Surrogate-model predictions

According to ML-estimated hybrid DFT (HSE06), Pd on Si's site next to interstitial Li in diamond cubic Si (space group Fd-3m) has an E$_{b}$ for p-type limit, E$_{F}$ = E$_{v}$ (positive if bound) of -0.09 eV.